According to ML-r2SCAN+U, MgMnS$_{2}$O$_{8}$ [I$\bar{4}$m2] (at 300 kelvin) has an isotopically pure lattice thermal conductivity of 2.37 W/(m K).

According to ML-r2SCAN+rVV10, K2CeSnSe4 [P2/m] (at 300 K) has an isotopically pure lattice thermal conductivity of 1.52 W/(m K).

At the ML-r2SCAN+rVV10 level, trigonal K$_{2}$TiSb$_{2}$S$_{6}$ [P-3] (temp. 300 K) shows an isotopically pure lattice thermal conductivity of 1.06 W/(m K).

According to ML-r2SCAN+U, RbBi3O4Cl2 [Amm2] (at 300 K) has an isotopically pure lattice thermal conductivity of 1.82 W/(m K).

At the ML-DFT-r2SCAN level, Ru$_{3}$IrAl$_{5}$Ba$_{6}$O$_{23}$ [R$\bar{3}$m] (temperature: 300) shows a mean lattice thermal conductivity with one isotope of each element at 300 K by the Boltzmann equation in r2SCAN of 4.0 W/(m K).

According to ML-r2SCAN+rVV10, As$_{2}$SeS$_{2}$ [C2/m] (temperature: 300) has a mean lattice thermal conductivity with one isotope of each element at 300 K by the Boltzmann equation in r2SCAN of 1.61 W/(m K).

According to ML-r2SCAN+rVV10, Ba$_{2}$SbBr [R$\bar{3}$m] (temperature: 300) has a mean lattice thermal conductivity with one isotope of each element at 300 K by the Boltzmann equation in r2SCAN of 1.40 W/(m K).

At the ML-DFT-r2SCAN level, HgCuSI [Pna2$_{1}$] (temperature: 300) shows a mean lattice thermal conductivity with one isotope of each element at 300 K by the Boltzmann equation in r2SCAN of 0.50 W/(m K).

At the ML-r2SCAN+rVV10 level, ordered ZnTe$_{0.5}$Se$_{0.5}$ [P$\bar{4}$m2] (at 300 kelvin) shows an isotopically pure lattice thermal conductivity of 13.9 W/(m K).

At the ML-DFT-r2SCAN level, ReLi$_{2}$O$_{3}$ [R$\bar{3}$c] (at 300 kelvin) shows an isotopically pure lattice thermal conductivity of 6.9 W/(m K).

According to ML-DFT-r2SCAN, Cd$_{3}$Be$_{10}$MgO$_{14}$ [Imm2] (temperature: 300) has a mean lattice thermal conductivity with one isotope of each element at 300 K by the Boltzmann equation in r2SCAN of 12.6 W/(m K).

At the ML-DFT-r2SCAN level, B$_{2}$Ca$_{2}$Pb$_{2}$Mg$_{3}$Ge$_{4}$Se$_{16}$ [I$\bar{4}$2d] (temperature: 300) shows a mean lattice thermal conductivity with one isotope of each element at 300 K by the Boltzmann equation in r2SCAN of 0.42 W/(m K).

At the ML-r2SCAN+rVV10 level, Th$_{3}$SiS$_{8}$ [I2$_{1}$3] (at 300 kelvin) shows an isotopically pure lattice thermal conductivity of 1.85 W/(m K).

At the ML-DFT-r2SCAN level, Cu$_{2}$BaO$_{4}$ [P4/mnc] (at 300 kelvin) shows an isotopically pure lattice thermal conductivity of 10.7 W/(m K).

At the ML-DFT-r2SCAN level, AgIn2AsSe2 [I-4m2] shows a mean lattice thermal conductivity with one isotope of each element at 300 K by the Boltzmann equation in r2SCAN of 1.47 W/(m K).

According to ML-r2SCAN+rVV10, ZrSnSe4 [Imm2] has a mean lattice thermal conductivity with one isotope of each element at 300 K by the Boltzmann equation in r2SCAN of 3.05 W/(m K).

At the ML-r2SCAN+U level, Fe$_{2}$CsO$_{4}$ [P6$_{3}$22] (at 300 kelvin) shows an isotopically pure lattice thermal conductivity of 2.00 W/(m K).

At the ML-DFT-r2SCAN level, ordered Mg$_{0.5}$Cd$_{0.5}$Te [R$\bar{3}$m] shows a mean lattice thermal conductivity with one isotope of each element at 300 K by the Boltzmann equation in r2SCAN of 1.33 W/(m K).

According to ML-DFT-r2SCAN, Pt$_{2}$BaP$_{3}$ [P2$_{1}$/c] (at 300 kelvin) has an isotopically pure lattice thermal conductivity of 2.49 W/(m K).

At the ML-r2SCAN+rVV10 level, GaCd$_{3}$Be$_{3}$PSe$_{10}$ [Pmmn] (at 300 kelvin) shows an isotopically pure lattice thermal conductivity of 2.07 W/(m K).

According to ML-DFT-r2SCAN, Sc2MgGeO6 [P21/c] (temperature: 300) has a mean lattice thermal conductivity with one isotope of each element at 300 K by the Boltzmann equation in r2SCAN of 6.0 W/(m K).

At the ML-r2SCAN+rVV10 level, In$_{2}$Te$_{2}$S [Imm2] (at 300 kelvin) shows an isotopically pure lattice thermal conductivity of 2.93 W/(m K).

At the ML-DFT-r2SCAN level, Sc$_{2}$CaSiN$_{4}$ [Pmn2$_{1}$] (at 300 kelvin) shows an isotopically pure lattice thermal conductivity of 14.8 W/(m K).

According to ML-DFT-r2SCAN, Sn$_{2}$InNaP$_{4}$ [I$\bar{4}$] has a mean lattice thermal conductivity with one isotope of each element at 300 K by the Boltzmann equation in r2SCAN of 4.9 W/(m K).